Surrogate-model predictions

aluminum oxide (Al2O3) (space group #12), Co_i diffusion, θ-phase, q=+3; ML-r²SCAN; migration barrier: 1.36 eV
germanium (Ge) (space group #227), Sb_i diffusion, diamond-cubic, q=+1; ML-estimated r²SCAN; migration barrier: 0.98 eV
yttrium trifluoride (YF3) (space group #62), Cr_i diffusion, orthorhombic, q=+2; ML-HSE; migration barrier: 1.45 eV
gallium(III) nitride (GaN) (space group #186), migration of the As_Ga–V_Ga pair, wurtzite, q=-1; ML-estimated r²SCAN; migration barrier: 3.02 eV
aluminum nitride (AlN) (space group #186), Mg_i diffusion, wurtzite, q=0; estimated HSE; migration barrier: 1.32 eV
lithium tantalate (LiTaO3) (space group #161), S_i diffusion, rhombohedral, q=-2; surrogate r²SCAN; migration barrier: 1.38 eV
gallium(III) oxide (Ga2O3) (space group #12), Nb_i diffusion, β-phase, q=+4; surrogate r²SCAN; migration barrier: 1.35 eV
hafnia (HfO2) (space group #29), As_i diffusion, polar orthorhombic, q=+3; ML-estimated HSE; migration barrier: 2.44 eV
tantalum mononitride (TaN) (space group #187), migration of the S_Ta–V_Ta pair, WC-type; surrogate r²SCAN; migration barrier: 3.89 eV
indium(III) oxide (In2O3) (space group #206), migration of the Mn_In–V_In pair, bixbyite, q=-4; ML-predicted r²SCAN; migration barrier: 1.9 eV
CdTe (space group F-43m), Zr migration by the vacancy mechanism, zinc-blende, on Cd's site, paired with a vacancy of Cd, charge -2; ML-estimated r²SCAN; migration barrier: 1.35 eV
GaSb (space group F-43m), Ru migration by the interstitial mechanism, zinc-blende, charge +1; estimated HSE; migration barrier: 0.67 eV